At the ML-r2SCAN meta-GGA level, MoNbSi₂Sb₂ in Imm2 shows an unscreened plasma frequency of 2.60 eV.
According to ML-r2SCAN meta-GGA, AlMgSr₃ in Cmcm has an unscreened plasma frequency of 2.68 eV.
At the ML-r2SCAN meta-GGA level, AgRh₄VSr₂ in Amm2 shows an unscreened plasma frequency of 2.75 eV.
At the ML-r2SCAN meta-GGA level, MgZr₆N in Pm shows an unscreened plasma frequency of 2.04 eV.
According to ML-r2SCAN meta-GGA, Al₁₁Ti₁₂SiGe₆ in R3̄m has an unscreened plasma frequency of 2.24 eV.
According to ML-r2SCAN meta-GGA, Zn₉Bi₂AsPt₅ in P2/m has an unscreened plasma frequency of 4.48 eV.
At the ML-r2SCAN meta-GGA level, PbRh₃Pt₈Ga₆ in R3̄m shows an unscreened plasma frequency of 3.71 eV.
According to ML-r2SCAN meta-GGA, Zn₂Nb₃N in P4₁32 has an unscreened plasma frequency of 1.62 eV.
According to ML-r2SCAN meta-GGA, RhV3Te8 in C2/m has an unscreened plasma frequency of 2.05 eV.
According to ML-r2SCAN meta-GGA, ordered Hf₀.₅Ti₀.₅Pd in I4/mmm has an unscreened plasma frequency of 3.99 eV.
At the ML-r2SCAN meta-GGA level, Ca3Cu7Si4 in C2/m shows an unscreened plasma frequency of 3.82 eV.
According to ML-r²SCAN+rVV10, Ti3CdCu3Sb6 in C2/m has an unscreened plasma frequency of 2.76 eV.